Estimated by a model fitted to DFT

Task: estimate the ML-estimated HSE result for the complex formed by interstitial F and a B-for-Zr substitution in ordered Hf₀.₅Zr₀.₅O₂ (space group Pc) (modeled as an ordered alloy).
Answer: E_bind for neutral defects (> 0 is attractive) 1.55 eV